Estimates for ideal, clean interfaces

Bi (0001) (R-3m)/BiOBr (001) (P4/nmm) | estimated r²SCAN+rVV10 (remark: this method failed a lab check: work of separation) | interfacial work of separation: 0.31 J/m^2
YbIn (110) (Pm-3m)/Sn (110) (I4_1/amd) | estimated r²SCAN+rVV10 | interfacial work of separation: 1.56 J/m^2
MnF2 (100) (P4_2/mnm)/MgSb2O6 (101) (P4_2/mnm) | estimated r²SCAN+rVV10 | interfacial work of separation: 1.47 J/m^2
I4/mcm Cr5B3(001) on Cmcm La3TaO7(100) | estimated r²SCAN+rVV10 (remark: this method failed a lab check: work of separation) | interfacial work of separation: 1.24 J/m^2
ZnSe (100) (F-43m)/MgO (100) (Fm-3m) | estimated r²SCAN+rVV10 | interfacial work of separation: 0.67 J/m^2
C (100) (Fd-3m)/AgGaSe2 (101) (I-42d) | estimated r²SCAN+rVV10 | interfacial work of separation: 1.71 J/m^2
Pd (001)/Ti-ended Ti2SnC (0001) stack | estimated r²SCAN+rVV10 (remark: this method has passed no lab check, and failed one on pairs that react) | interfacial work of separation: 5.62 J/m^2
LaB6 (111) (Pm-3m)/Ti3B4 (001) (Immm) | estimated r²SCAN+rVV10 | interfacial work of separation: 2.51 J/m^2
CuTe (001) (Pmmn)/SnO2 (110) (P4_2/mnm) | estimated r²SCAN+rVV10 (remark: this method failed a lab check: work of separation) | interfacial work of separation: 0.38 J/m^2
RbAlF4 (001) (P4/mbm)/SnSb2Te4 (0001) (R-3m) | estimated r²SCAN+rVV10 | interfacial work of separation: 0.14 J/m^2
TiRu (100) (Pm-3m)/NiB (110) (Cmcm) | estimated r²SCAN+rVV10 | interfacial work of separation: 5.25 J/m^2
Ni2Si (101) (Pnma)/Cu6Sn5 (001) (C2/c) | estimated r²SCAN+rVV10 | interfacial work of separation: 2.61 J/m^2